Values estimated by a neural network (not first-principles results).

SiO2 (101) [P41212] covered by fcc Pt (110) was studied in ML-r2SCAN+rVV10 with HSE06 band edges (remark: this method failed a lab check), where its n-type Schottky barrier equals 4.02 eV.